# Surrogate-model predictions for possibly hypothetical materials (not calculations)

ML-HSE06 run on CsRbBi2 [P321] finished: formation energy = -0.41 eV/atom